compound & space group & system & method & remark & result \\
\hline
film of D03 Fe3Si (111) on orthorhombic Mo2C (101), coincidence cell 2 & - & - & ML-r²SCAN+rVV10 & this method failed a lab check & work of separation (WoS) 5.1 J/m^2 \\
As3Ir3Pd4Pt2 & No. 160 & - & ML-r²SCAN & - & plasma frequency 4.5 eV \\
film of CuPd (110) on SiO2 (001) (α-cristobalite type) & - & - & ML-r²SCAN+rVV10 & this method failed a lab check & interfacial cleavage energy 1.7 J/m^2 \\
NaCl-type ThGe (100)/hexagonal MgTe (10-10) Schottky contact & - & - & ML-r²SCAN+rVV10 with HSE06 band edges & this method failed a lab check & electron barrier height 1.6 eV \\
amorphous Sb42Ga16Te31Se11 & - & - & ML-HSE06 & a learned potential made the glass & estimated band gap (tail states excluded) 1.4 eV \\
TbRh4Ga4 & No. 137 & - & ML-r²SCAN & - & formation enthalpy -0.8 eV per atom \\
Pa3V12SbO40 & No. 12 & - & ML-r²SCAN+U & - & formation enthalpy -2.6 eV per atom \\
amorphous AlSrON (27.3 at.% Al, 21.4 at.% Sr, 29.2 at.% O and 22.1 at.% N) & - & - & ML-r²SCAN & a learned potential made the glass & static dielectric constant ε0 12 \\
UMn6Ge6 & No. 191 & (11-20) face & ML-r²SCAN & - & work function 4.0 eV \\
YCu2B2 & P-3m1 & (11-20) surface & ML-r²SCAN & - & work function 3.7 eV \\
BaSrPF & No. 160 & - & ML-r²SCAN & - & static dielectric constant κ 15 \\
amorphous Se-As-Sb (4 at.% As and 4 at.% Sb, balance Se) & - & - & ML-HSE06 & a learned potential made the glass & estimated band gap (tail states excluded) 2.1 eV \\